Calculated results with some random noise added

approximate HSE run on beta-Ga2O3, beryllium-lithium pair (Be_Ga–Li_Ga) (remark: the host may rearrange around Be_Ga–Li_Ga(+1)) finished: binding energy (positive if they attract) (Be_Ga(0) + Li_Ga(+1) → Be_Ga–Li_Ga(+1)) = 0.7 eV
approximate HSE run on alpha-quartz SiO2 (P3221), Mg on Si's site next to interstitial Na (remark: the host may rearrange around Mg_Si(0)) finished: binding energy (positive if they attract) (between neutral defects) = 6.71 eV
approximate HSE run on zinc-blende GaAs (No. 216), magnesium-selenium pair (Mg_Ga–Se_As) finished: binding energy (positive if they attract) (Fermi level at the conduction band's bottom) = 0.47 eV
approximate HSE run on sapphire (Al2O3), chlorine-vacancy pair (Cl_O–V_O) finished: binding energy (positive if they attract) (Cl_O(+1) + v_O(+1) → Cl_O–v_O(+2)) = -0.38 eV
approximate HSE run on wurtzite AlN, calcium-vacancy pair (Ca_Al–V_Al) (remark: the host may rearrange around Ca_Al–v_Al(-1); Ca_Al–v_Al can rearrange into a lower defect) finished: transition level above valence band (-1/-2) = 2.58 eV
approximate HSE run on hexagonal BN, aluminum-vacancy pair (Al_B–V_B) (remark: Al_B–v_B(0) has rearranged away from the named sites; v_B can rearrange into a lower defect) finished: binding energy (positive if they attract) (Al_B(0) + v_B(0) → Al_B–v_B(0)) = 2.69 eV
approximate HSE run on α-quartz GeO2 (No. 152), vacancy-hydrogen pair (V_O–H_i) (remark: v_O–H_i(+3) may not be converged) finished: transition level above valence band (+3/+1) = 2.25 eV
approximate r²SCAN run on BAs (F-43m), Sn migration by the interstitial mechanism, zinc-blende, charge 0 finished: migration barrier (in all three dimensions) = 2.73 eV
approximate HSE run on MgO (Fm-3m), N on O's site next to Ti on Mg's site finished: transition level above valence band (0/-1) = 5.97 eV
approximate HSE run on InGaZnO4 (P2/m), N on O's site next to a vacancy of In, an ordered alloy (remark: the host may rearrange around v_In(0)) finished: binding energy (positive if they attract) (N_O(+1) + v_In(0) → N_O–v_In(+1)) = 5.36 eV
approximate HSE run on cubic ZnTe, vacancy-hydrogen pair (V_Te–H_i) (remark: the host may rearrange around v_Te–H_i(-1); v_Te–H_i can rearrange into a lower defect) finished: transition level above valence band (+1/-1) = 1.25 eV
approximate HSE run on rhombohedral LaAlO3 (R-3c), Hf on Al's site next to a vacancy of La (remark: the host may rearrange around Hf_Al–v_La(+2); a lower state of Hf_Al–v_La(+2) may be missing; the host may rearrange around Hf_Al–v_La(0)) finished: transition level above valence band (+2/0) = 0.05 eV
approximate HSE run on molybdenite (MoS2) (No. 194), carbon-carbon pair (C_S–C_S) finished: binding energy (positive if they attract) (C_S(0) + C_S(0) → C_S–C_S(0)) = 0.8 eV
approximate HSE run on 4H-SiC (P63mc), B on C's site next to a vacancy of Si (remark: B_C–v_Si(0) can rearrange into a lower defect; B_C–v_Si(-1) can rearrange into a lower defect; B_C–v_Si can rearrange into a lower defect) finished: transition level below conduction band (0/-1) = 2.31 eV
approximate HSE run on cubic Y2O3, silicon-vacancy pair (Si_Y–V_Y) finished: binding energy (positive if they attract) (Si_Y(+1) + v_Y(-3) → Si_Y–v_Y(-2)) = 1.81 eV
approximate r²SCAN run on zinc-blende GaP, Cu_i migration, +1 charge state finished: migration barrier (in all three dimensions) = 0.26 eV